Estimates, from a fitted model

Columns: ML-estimated static relative permittivity; ML-estimated microhardness [HV]
Li2W1.95Re0.05O7, 13 379
RbGd3TaClO11, 15 509
BaCl3, 9 86
BaBiGaO4, 17 433
BaTi0.28Zr0.72O3 (Pm-3m, no. 221), 80 985
TeH10O8, 6.1 60
SrEu5O6, 24 586
YHfTaO6, 23 782